Within ML-r2SCAN+rVV10, Cd(0001) on LiF(001) (remark: this method failed a lab check) is found to have a work of separation of 0.29 J/m².

Ru(0001) on Si2N2O(010) (sinoite structure) was studied in ML-r2SCAN+rVV10 (remark: this method failed a lab check), where its work of separation equals 2.50 J/m².

Within ML-r2SCAN+rVV10, TiN(001) on MoSi2(101) (molybdenum disilicide structure) (remark: this method failed a lab check) is found to have a work of separation of 1.85 J/m².

Within ML-r2SCAN+rVV10, Al(111) on Mo2C(101) (remark: this method failed a lab check) is found to have a work of separation of 3.42 J/m².

Pb(111) on C(0001) (graphite structure) was studied in ML-r2SCAN+rVV10 (remark: this method failed a lab check), where its work of separation equals 0.37 J/m².

Within ML-r2SCAN+rVV10, Pb(111) on TaN-terminated tungsten carbide-type TaN(10−11) (remark: this method failed a lab check) is found to have a work of separation of 1.53 J/m².

Within ML-r2SCAN+rVV10, RuAl(110) on N-terminated Ta2N(−12−11) (remark: this method failed a lab check) is found to have a work of separation of 3.74 J/m².

Within ML-r2SCAN+rVV10, Sb(0001) on TiAl-terminated Ti3AlN(001) (remark: this method failed a lab check) is found to have a work of separation of 1.43 J/m².

Within ML-r2SCAN+rVV10, Cu3Au(111) on MoO3(100) (remark: this method failed a lab check) is found to have a work of separation of 0.79 J/m².

Within ML-r2SCAN+rVV10, Ni(111) on VC(110) (rock salt structure) (remark: this method failed a lab check) is found to have a work of separation of 4.84 J/m².

Cu(111) on Al-terminated Ti2AlN(0001) was studied in ML-r2SCAN+rVV10 (remark: this method failed a lab check), where its work of separation equals 3.36 J/m².

Sn(100) on Ga2O3(0001) (corundum structure) was studied in ML-r2SCAN+rVV10 (remark: this method failed a lab check), where its work of separation equals 0.82 J/m².

Ir(111) on MgWO4(−111) was studied in ML-r2SCAN+rVV10 (remark: this method failed a lab check), where its work of separation equals 1.00 J/m².

Within ML-r2SCAN+rVV10, TiN(001) on NbB(111) (remark: this method failed a lab check) is found to have a work of separation of 2.33 J/m².

Within ML-r2SCAN+rVV10, Os(0001) on BaO(001) (remark: this method failed a lab check) is found to have a work of separation of 0.98 J/m².

Mo(110) on Al-terminated Ti2AlC(0001) was studied in ML-r2SCAN+rVV10 (remark: this method failed a lab check), where its work of separation equals 4.26 J/m².

Within ML-r2SCAN+rVV10, Rh(111) on Ga-terminated Ti2GaC(0001) (remark: this method failed a lab check) is found to have a work of separation of 4.53 J/m².

Within ML-r2SCAN+rVV10, CuAu(101) on MoSi2(101) (remark: this method failed a lab check) is found to have a work of separation of 2.87 J/m².

Tl(0001) on MgO(001) was studied in ML-r2SCAN+rVV10 (remark: this method failed a lab check), where its work of separation equals 0.45 J/m².

Ru(0001) on ZnAl2O4(001) (spinel structure) was studied in ML-r2SCAN+rVV10 (remark: this method failed a lab check), where its work of separation equals 1.18 J/m².

Within ML-r2SCAN+rVV10, Ag(001) on Nb2C(01−11) (remark: this method failed a lab check) is found to have a work of separation of 2.45 J/m².

Au(001) on V-terminated V2AlC(0001) was studied in ML-r2SCAN+rVV10 (remark: this method failed a lab check), where its work of separation equals 4.33 J/m².

CuZn(110) on Sr-terminated SrMoO3(001) was studied in ML-r2SCAN+rVV10 (remark: this method failed a lab check), where its work of separation equals 1.20 J/m².

Within ML-r2SCAN+rVV10, CuZn(110) on α-silicon nitride-type Si3N4(0001) (remark: this method failed a lab check) is found to have a work of separation of 1.62 J/m².